Estimates, from a fitted model

# ML-estimated band gap [electron-volts]; ML-estimated total thermal conductivity [W/(m K)]; ML-estimated shear modulus [GPa]
KNi2BO3F2 | 3.96, 3.79, 36.4
DyRb2Cu3O4 | 2.37, 1.46, 20.1
Bi0.3Sc0.7AgS2 | 1.41, 0.59, 26.2
Na0.75Ag0.25GaO2 | 3.35, 3.10, 27.4
NaDy3GeS7 | 2.71, 1.06, 32.4
Gd0.02Tm0.98CrO3 (Pnma, orthorhombic) | 3.28, 3.90, 109
RbSrCoO3 | 1.16, 1.97, 26.6
InAsS4 | 2.75, 2.06, 11.8
CsSn2I5 | 2.41, 0.368, 7.0
Ag3Bi5H2O10 | 2.28, 0.96, 20.4
Hf0.07Zr0.93Se2 | 1.09, 4.87, 23.4
K2P3 | 1.36, 1.91, 11.5
La0.3332Gd0.6468FeO3 | 2.11, 3.67, 81
GeS1.83Se0.17 | 3.04, 2.65, 13.1
Na2Bi3AsO8 | 3.01, 1.16, 23.9
AgHg2InTe4 | 0.19, 1.01, 14.7
BaBSbF10 | 6.84, 1.15, 12.2
Hg2Ge2N2O (Pnma, orthorhombic) | 1.97, 3.10, 30.1
SiSbSe3 | 1.18, 1.15, 14.8
VSnBr | 1.11, 1.98, 20.2
Sr3Al2N4 | 2.95, 2.70, 53
Na2S0.6O0.4 | 2.55, 4.46, 21.6
Tl3.96Cs0.04CdI6 | 2.80, 0.267, 7.7
Sm4Se2.17S0.83O4 | 2.16, 2.43, 46.1
Cu0.32Bi1.8As0.2Se3 | 0.68, 0.61, 16.8
SnAg2CdS4 | 1.82, 0.97, 15.1
Ba3S2O9 | 7.35, 2.21, 25.1
Na2CdGe2Se5.94O0.06 | 2.33, 0.75, 10.8
CaLa2S1.95Se0.05F4 | 3.30, 2.12, 45.9
KSb4ClO6 | 3.16, 1.67, 16.5
V7Ni3O19 | 1.27, 3.28, 56
Zn2Te2.7Se0.3O8 | 3.75, 1.23, 20.7